ML estimates for possibly hypothetical materials (not calculations):

ML-HSE06 gives BaCaKTe<sub>4</sub>Y in Imma, #74 an estimated band gap of 2.0 eV.
ML-HSE06 predicts that C<sub>5</sub>HfMn<sub>3</sub>Sr in Cmcm, #63 has an estimated band gap of 0.0 eV.